Values estimated by a neural network for known or invented materials:

WMo2Tc (Fm-3m, No. 225) by ML-DFT (r2SCAN) -> bare intraband plasma frequency ħω_p 7.29 eV
Gd2CoZnAs2O2 (P-4m2) by ML-DFT (r2SCAN) -> electron mass m* in the basal (ab) plane 0.87 m_0
Na3VGaSi8 (P3m1) by ML-DFT (r2SCAN) -> reflectance at the dip minimum 38.3 %
AgCo4Se8 (F-43m, No. 216) by ML-r2SCAN+rVV10 -> net spin moment 0.005 μ_B/atom
LaNbAsO6 (P42nm, No. 102) by ML-r2SCAN+U -> minimum lattice thermal conductivity κ_min 1.22 W/m·K
LaPGa11 (C2/m, No. 12) by ML-DFT (r2SCAN) -> real part of the dielectric constant at a wavelength of 633 nm -30.0
Sr2PaNb3N8 (P-62c, No. 190), 300 K by ML-DFT (r2SCAN) -> lattice thermal conductivity along the c axis 2.97 W/m·K
Y6Al7Pd4Ru4 (P4/mmm) by ML-DFT (r2SCAN) -> imaginary dielectric function ε_2 (interband only) at 3 eV 12.2
rubidium calcium hydride (P63/mmc, No. 194) by ML-DFT (r2SCAN) -> n 1.74
Ba2Ag3ZnSn4 (P-4m2) by ML-DFT (r2SCAN) -> imaginary part of the relative permittivity at 633 nm 12.6
SbAuS (P3m1) by ML-r2SCAN+rVV10 -> energy of cohesion 3.24 eV/atom
Li2Mg2Mo2O9 (P-3c1, No. 165) by ML-DFT (r2SCAN) -> energy of cohesion 5.32 eV/atom